Surrogate-model predictions

estimated HSE06 hybrid DFT gives a defect pair of a Sn substitutional on Hf and an interstitial N atom in monoclinic hafnia an E_b for Sn(Hf)[0] + Nᵢ[3-] → (Sn(Hf)–Nᵢ)[3-] (energy cost of separating the pair) of 0.41 eV.
ML-HSE06 hybrid DFT gives a defect pair of a Be substitutional on Al and a C substitutional on Al in aluminum nitride an E_b for Be(Al)[-] + C(Al)[-] → (Be(Al)–C(Al))[2-] (energy cost of separating the pair) of 0 eV.
surrogate HSE06 hybrid DFT gives a defect pair of an Ag substitutional on Si and an interstitial H atom in 4H-silicon carbide (remark: shallow levels aren't counted) a (-/2-) double acceptor level above the valence band of 2.17 eV.